Surrogate-model predictions for materials that may not exist

ML-HSE06 gives C4H14Al2N2O10P2 (P2_1/c, monoclinic) a predicted band gap of 7.32 eV.

ML-r2SCAN+U gives Mo2P5O15 (P2/c) a predicted band gap of 2.82 eV.

ML-HSE06 gives Ag on Mg's site in AgMg2AsS4 (I-42m) (remark: further charges may be stable) a transition level above valence band (0/-1) of 0.59 eV.

ML-r2SCAN predicts that Mn4TaHf3 (P4/mmm, tetragonal) has a bulk modulus of 126 GPa.

ML-r2SCAN+rVV10 predicts that amorphous Zr37Ti27Ta19Mg17 oxide (remark: a learned potential made the glass) has a Young's modulus of 122 GPa.

ML-r2SCAN+rVV10 with HSE06 band edges gives the P-3m1 HfS2(0001)/P2_1/m PbTi3O7(001) heterointerface a valence offset (film less substrate) of -0.10 eV.

ML-HSE06 gives the SrSnP2O8 (311) surface (C2/c, monoclinic) (from the bulk band edges) an ionization potential of 9.14 eV.

ML-r2SCAN gives the (10-12) surface of MgN2 (P63/mmc) a work function of 3.46 eV.

ML-r2SCAN+rVV10 predicts that double-layer Ta3MoTe6 (remark: this method failed a lab check) has a work of separation of 0.371 J/m².

ML-r2SCAN and r2SCAN+rVV10 gives CaF2·2H2O (Pbcn) an electronic permittivity of 2.06.

ML-r2SCAN+rVV10 predicts that P63/mmc Re(10-11) on P-1 In4Sn3O12(100), fit 2 (remark: this method failed a lab check) has a work of separation of 2.73 J/m².

ML-r2SCAN gives YTiTaO6 (P312) a shear modulus of 78 GPa.

ML-r2SCAN+rVV10 predicts that amorphous Sn0.77In0.15W0.08O2.005 (remark: a learned potential made the glass) has a formation energy of -1.79 eV/atom.

ML-HSE06+SOC gives In0.4375Ga0.5625As/GaAs0.125Sb0.875 on GaSb(110) (remark: this method failed a lab check) an electron barrier from the first layer into the second of 0.81 eV.

ML-r2SCAN with HSE06's shift gives amorphous Te0.65La0.35O1.825 (remark: a learned potential made the glass; this method failed a lab check) a predicted Tauc gap of 3.78 eV.

ML-r2SCAN predicts that TiRe2C3 (P63/mmc) has a shear modulus of 237 GPa.

ML-HSE06 predicts that Ti2Sr2BaO7 (I4/mmm, tetragonal) has a predicted band gap of 3.39 eV.

ML-HSE06 predicts that Np2CeS6 (Immm, orthorhombic) has a predicted band gap of 1.03 eV.

ML-r2SCAN+rVV10 with HSE06 band edges gives a fluorine substitutional on selenium (FSe) in W3Te2Se4 (P-6m2, hexagonal) (remark: further charges may be stable) a transition level above valence band (0/-1) of 1.12 eV.

ML-r2SCAN+rVV10 gives Mg as a dilute alloying solute in In (R-3m, rhombohedral) a heat of solution from its element of 0.14 eV.

ML-r2SCAN gives VMg2B5 (Cmcm, orthorhombic) a formation energy of -0.33 eV/atom.

ML-r2SCAN with HSE06 band edges predicts that a tin substitutional on boron (SnB) in BaB4O7 (Pmn2_1, orthorhombic) (remark: further charges may be stable) has a transition level above valence band (0/-1) of 5.05 eV.

ML-HSE06 with spin-orbit coupling where it matters, over all directions predicts that Sr3OS2 (P-3m1, trigonal) has an electron effective mass of 0.47 m_e.

ML-HSE06 predicts that RhNa4H4F (I4/m, tetragonal) has a predicted band gap of 1.34 eV.

ML-r2SCAN predicts that Rb2In2B2P4O16(OH)2 (P-1) (remark: without LO-TO splitting) has a highest zone-center phonon of 3395 cm-1.

ML-r2SCAN predicts that IrGaLi2F9 (P2_1, monoclinic) (at 300 kelvin) has an isotopically pure lattice thermal conductivity of 2.36 W/(m K).

ML-r2SCAN with HSE06 band edges predicts that TiPt8 on GaAs(001) (remark: this method failed a lab check) has an electron barrier of 0.67 eV.

ML-r2SCAN gives amorphous Y79As21 oxynitride with 20% N (remark: a learned potential made the glass) a formation energy of -2.89 eV/atom.

ML-r2SCAN gives the Ni2SmSb2 (101) surface (P4/nmm, tetragonal) a surface energy of 0.97 J/m2.

ML-r2SCAN gives PdCu6Zn3Sc3Nd3 (Fm-3m, cubic) a resistivity at 300 K of 99 μΩ cm.

ML-RPBE predicts that the (30-31) surface of Au5Pb (P6/mmm) has an adsorption energy of S by RPBE of -0.19 eV.

ML-r2SCAN predicts that ZrAu2Cd (Fm-3m) has a predicted band gap of 0.00 eV.